Calculated results with some random noise added

Task: estimate the approximate r²SCAN result for Sb diffusing interstitially in θ-Al2O3 (space group C2/m, #12) (net charge +5).
Answer: migration barrier (along [0 1 0]) 2.53 eV

Q: What does approximate r²SCAN give for Si migration by the interstitial mechanism in GeO2 (space group P3121) (α-quartz, charge +4) (remark: The lowest form's or the saddle's largest moves, in the smaller cell and then in HSE06, add up to over 0.8 Å, so HSE06's value is less sure)?
A: The migration barrier (along [0 0 1]) is 1.07 eV.